At the ML-r2SCAN+rVV10 level, Cs3Rb2Al5Po10 (space group C2) shows a formation energy of -0.7 eV per atom. According to ML-r2SCAN with HSE06 band edges, AuCu3 on BP(110) (remark: this method failed a lab check) has an electron barrier of 1.3 eV. At the ML-r2SCAN+rVV10 level, C15H12Cl2N2O2 (space group P-1) shows an estimated band gap of 2.7 eV. According to ML-r²SCAN, a MgAl10O16(001) slab (space group Immm) has a surface energy of 1.6 J/m².